ML-r2SCAN gives tetragonal Y4CuGeAu6 [P4/mmm] a bulk modulus B of 100 GPa.